Estimated by a model fitted to DFT

[ML-predicted r2SCAN+rVV10] Pbcn W2C(010) on P6/mmm MgB2(0001): W_sep = 5.3 J/m²
[ML-predicted r2SCAN+rVV10] film of hexagonal YSi2 (10-11) on tetragonal Ba2ZrO4 (001) (remark: this method failed a lab check: work of separation): W_sep = 0.8 J/m²
[ML-predicted r2SCAN+rVV10] film of cubic CeO2 (110) on orthorhombic Sc2S3 (001): W_sep = 1.1 J/m²
[ML-predicted r2SCAN+rVV10] Ni(111) on ZrSi(210) (FeB structure) (remark: this method has passed no lab check, and failed one on pairs that react): W_sep = 3.9 J/m²
[ML-predicted r2SCAN+rVV10] film of cubic Rb2O (100) on orthorhombic Sr2Sn (100): W_sep = 1 J/m²
[ML-predicted r2SCAN+rVV10] film of cubic Pd3Sn (110) on CsCl-type VTc (110): W_sep = 3.7 J/m²
[ML-predicted r2SCAN+rVV10] film of hexagonal WSe2 (0001) on hexagonal BaNiO3 (10-10): W_sep = 0.3 J/m²
[ML-predicted r2SCAN+rVV10] film of hexagonal NbAu2 (10-10) on simple cubic Po (100): W_sep = 2.4 J/m²